Machine-learning estimates for materials that may not exist (not first-principles results).

ML-r2SCAN predicts that a Cd2MnZn(311) slab [Fm-3m] has a surface energy of 0.81 J m⁻².